Surrogate-model predictions

{"formula": "θ-Al₂O₃", "sg": "C2/m, monoclinic", "case": "substitutional Sb on the Al site complexed with Be in an interstitial position", "xc": "ML-HSE06", "binding energy Eb ((Sb_Al–Beᵢ) (q = +4) from Sb_Al (q = +2) + Beᵢ (q = +2), positive means attraction) [eV]": -1.91}
{"formula": "diamond cubic Si", "case": "Bi substitutional complexed with Cl in an interstitial position", "xc": "ML-predicted HSE06", "binding energy Eb ((Bi_Si–Clᵢ) (q = 0) from Bi_Si (q = 0) + Clᵢ (q = 0), positive means attraction) [eV]": 0.58}
{"formula": "hexagonal GaN", "case": "substitutional Si on the N site complexed with Li in an interstitial position", "xc": "ML-predicted HSE06", "binding energy Eb ((Si_N–Liᵢ) (q = 0) from Si_N (q = -1) + Liᵢ (q = +1), positive means attraction) [eV]": 0.75}
{"formula": "ferroelectric orthorhombic HfO₂", "case": "substitutional B on the Hf site complexed with F in an interstitial position", "xc": "ML-predicted HSE06", "binding energy Eb ((B_Hf–Fᵢ) (q = -2) from B_Hf (q = -1) + Fᵢ (q = -1), positive means attraction) [eV]": 0.54}
{"formula": "zinc-blende Si₀.₅Ge₀.₅", "case": "substitutional Sn on the Ge site complexed with Cr in an interstitial position, alloy in an ordered configuration", "xc": "ML-predicted HSE06", "binding energy Eb (p-type limit, EF = Ev, positive means attraction) [eV]": 0.13}
{"formula": "β-SiC", "case": "substitutional Li on the Si site complexed with substitutional O on the C site", "xc": "estimated HSE06", "binding energy Eb ((Li_Si–O_C) (q = 0) from Li_Si (q = -2) + O_C (q = +2), positive means attraction) [eV]": 3.82}
{"formula": "ordered Hf₀.₅Zr₀.₅O₂", "sg": "Pc, monoclinic", "case": "substitutional Ti on the Hf site complexed with N in an interstitial position, alloy in an ordered configuration", "xc": "ML-HSE06", "binding energy Eb ((Ti_Hf–Nᵢ) (q = +4) from Ti_Hf (q = +1) + Nᵢ (q = +3), positive means attraction) [eV]": 1.15}